Approximate values from a learned model (not calculations).

ML-DFT (r2SCAN) run on CeMg3Pd (space group R-3c) finished: reflectance (633 nm) = 63.4 %
ML-DFT (r2SCAN) run on cesium tungstate (Cs2WO4) (space group Pnma) finished: widest phonon gap = 493 cm-1
ML-DFT (r2SCAN) run on NaEuSbS4 (space group Ama2) finished: predicted gap slope with log volume = 0.18 eV
ML-r2SCAN shifted to the HSE06 gap run on strontium lutetium gallium oxide (Sr6Lu2Ga4O15) (space group C2) finished: Abbe number = 44.5
ML-DFT (r2SCAN) run on ThHfGa4 intermetallic (space group Immm) finished: wavelength (dip in reflectance) = 504 nm
ML-DFT (r2SCAN) run on TiNbGe2Pd (space group Cmcm) finished: net moment = 0.000 μB per atom
ML-DFT (r2SCAN) run on Mg4IrAu2 intermetallic (space group R-3m) finished: universal anisotropy index = 0.191
ML-hybrid DFT (HSE06) run on Mg8CoBi2 (space group C2/m) finished: predicted band gap with spin-orbit coupling = 0.00 eV